Machine-learning estimates, not calculations

monoclinic ZrO2 (space group P21/c), N on O's site next to Si on O's site
functional: ML-estimated HSE06
remark: shallow levels aren't counted
transition level above valence band (+7/+5): 0.68 eV

cubic diamond (C), nitrogen–arsenic complex (N_i–As_C)
functional: ML-estimated HSE06
remark: shallow levels aren't counted
transition level above valence band (+1/0): 1.79 eV

4H-SiC, iron–oxygen complex (Fe_i–O_C)
functional: ML-predicted HSE06
remark: shallow levels aren't counted
transition level above valence band (+1/0): 2.16 eV

low quartz (SiO2), oxygen–lithium complex (O_i–Li_i)
functional: surrogate HSE06
remark: shallow levels aren't counted
transition level above valence band (0/-1): 3.18 eV

β-Si3N4, oxygen–iron complex (O_N–Fe_Si)
functional: surrogate HSE06
remark: shallow levels aren't counted
transition level above valence band (+1/0): 0.29 eV

c-Si, magnesium–bismuth complex (Mg_Si–Bi_Si)
functional: ML-estimated HSE06
remark: shallow levels aren't counted
transition level above valence band (0/-1): 0.34 eV

wurtzite BeO (space group P6_3mc), titanium–strontium complex (Ti_Be–Sr_Be)
functional: estimated HSE06
remark: shallow levels aren't counted
transition level above valence band (+1/0): 5.42 eV

zinc-blende GaAs, potassium–carbon complex (K_i–C_i)
functional: ML-predicted HSE06
remark: shallow levels aren't counted
transition level above valence band (+1/0): 0.81 eV